Task: estimate the ML-r2SCAN result for amorphous Si₀.₈₇Sr₀.₁₃OxNy (N/(N+O) = 0.2) (remark: a learned potential made the glass).
Answer: formation energy per atom (ΔE_f) -2.54 eV per atom

Q: What does ML-r²SCAN+D4 give for AgPt₂Y₄ [#166]?
A: The formation energy per atom is -0.87 eV per atom.

Q: What does ML-HSE06 give for Cd3HgPd8Au4 [P2/m]?
A: The estimated E_gap is 0.00 eV.

Q: What does ML-RPBE give for the (110) facet of La₆NTe₅ [#12]?
A: The hydrogen adsorption energy calculated with the RPBE functional is -0.67 eV.

Q: What does ML-HSE06+D3 give for SiAs₄S₄ [#82]?
A: The estimated E_gap is 2.09 eV.

Q: What does ML-r2SCAN give for InIr₂V₂Sb [#122]?
A: The modulus of rigidity is 59 GPa.

Task: estimate the ML-r²SCAN with HSE06 band edges result for a hafnium monosilicide/gallium nitride (0001) stack (remark: this method failed a lab check).
Answer: n-SBH 0.51 eV

Q: What does ML-r²SCAN+rVV10 give for GaZn₂SbN₄ [#31]?
A: The formation energy per atom is -0.22 eV per atom.

Q: What does ML-r²SCAN+rVV10 give for amorphous S51P11Se38 (remark: a learned potential made the glass)?
A: The ρ is 2.89 g/cm3.

Task: estimate the ML-r2SCAN result for W₂In [#227].
Answer: plasma frequency 4.88 eV

Q: What does ML-r²SCAN+rVV10 give for amorphous Si₀.₆₆Y₀.₃₄OxNy (N/(N+O) = 0.51) (remark: a learned potential made the glass)?
A: The Young's modulus (Y) is 137 GPa.

Task: estimate the ML-r2SCAN result for Pm₄Si₃ [#220].
Answer: plasma frequency 0.75 eV

Q: What does an ML model of a learned potential give for amorphous Mg53Ga47 oxide?
A: The ρ is 3.65 g/cm3.

Task: estimate the ML-r²SCAN+rVV10 result for amorphous Nb93Hf7 oxide (remark: a learned potential made the glass).
Answer: Young's modulus (Y) 68 GPa

Q: What does ML-r²SCAN+rVV10 give for amorphous In37W26Mg24S13 oxide (remark: a learned potential made the glass)?
A: The ρ is 5.65 g/cm3.

Task: estimate the ML-r²SCAN+rVV10, quasi-harmonic to first order result for CoAm₂Sb₄ [#115].
Answer: α_V/3 at 300 K (r2SCAN) 13.6 ppm/K

Task: estimate the ML-HSE06 with spin–orbit coupling result for the Ga₀.₃₁₂₅In₀.₆₈₇₅As–In₀.₂₅Al₀.₇₅As₀.₂₅P₀.₇₅ heterointerface (substrate: GaAs(110)) (remark: this method failed a lab check).
Answer: VBO (first layer relative to the second layer) 1.00 eV

Task: estimate the ML-PBEsol result for Ni₃ZnSi₂ [#194].
Answer: ρ(300 K) 10.0 μΩ-cm

Q: What does ML-HSE06 on a learned potential's paths give for Ca migration by the vacancy mechanism in Ca4ZrMo3O12 [I4mm] (charge: 2, path: the easiest)?
A: The barrier height for migration is 1.59 eV.

Task: estimate the ML-HSE06 result for a vacancy on the silver sublattice in ordered AgSn₀.₅Si₀.₅S₂ [#31] (remark: further charges may be stable).
Answer: (-1/0) level relative to the valence band maximum 0.05 eV

Task: estimate the ML-r²SCAN+rVV10 result for a neutral vacancy on the radium sublattice in Ra₃N [#193] (Ra-rich limit).
Answer: energy of formation 0.99 eV

Q: What does ML-r²SCAN+U give for the (102̄) facet of Fe₈AsO₃₂P₇ [#1]?
A: The surface formation energy is 0.53 J/m².

Q: What does ML-r²SCAN+rVV10 give for Co₂Al₉(101)/cubic zinc sulfide (100), lattice match 2 (remark: this method failed a lab check)?
A: The interfacial work of separation is 1.67 J/m².

Q: What does ML-r²SCAN+rVV10 with HSE06 band edges give for F-43m CdS(110) on P21/c Mg3P2O8(011)?
A: The VBO (film relative to the substrate) is 2.20 eV.

Q: What does ML-r2SCAN give for HfTh3Zr3Ti24Nb8Cu9 [F-43m]?
A: The plasma frequency is 1.75 eV.

Q: What does ML-r2SCAN give for OsOF2 [P21/c]?
A: The m_e* is 3.6 mₑ.

Q: What does ML-r²SCAN+rVV10 with HSE06 band edges give for the gallium antimonide (110)/Ca₄Bi₂O(001) interface?
A: The VBO (film relative to the substrate) is -0.22 eV.

Q: What does ML-r2SCAN give for Zn₇Th₆ [#166]?
A: The plasma frequency is 3.20 eV.

Task: estimate the ML-HSE06 result for the (101̄0) facet of NaP₄O₆N₃ [#191] (from the bulk band edges).
Answer: IP 7.62 eV

Q: What does ML-HSE06 give for a vacancy on the silicon sublattice in HfYSr₃Si₃SbO₁₅ [#188] (remark: further charges may be stable)?
A: The (-1/0) level relative to the valence band maximum is 2.51 eV.

Task: estimate the ML-r²SCAN+rVV10 result for SnZnCu₂S₂Se₂ [#42] (remark: without LO-TO splitting).
Answer: highest-frequency Γ mode without LO–TO splitting 313 1/cm

Task: estimate the ML-r²SCAN+D3 result for amorphous Si22Te78 (remark: a learned potential made the glass).
Answer: formation energy per atom (ΔE_f) 0.05 eV per atom